Estimates from a network trained on simulations for materials that may not exist

[ML-r2SCAN+rVV10] Tl2CeP2S7 [P21/c]: bulk modulus B0 = 27 GPa
[ML-r2SCAN] CaInGaON2 [Cc]: bulk modulus B0 = 124 GPa